Estimated by a model fitted to DFT

According to ML-estimated HSE06, the nearest-neighbour pair of Nb at a site normally held by C and the Ga-on-Si substitution in 4H-SiC (remark: shallow levels aren't counted) has a charge transition level (+2/+1) below the conduction band minimum of 3.13 eV.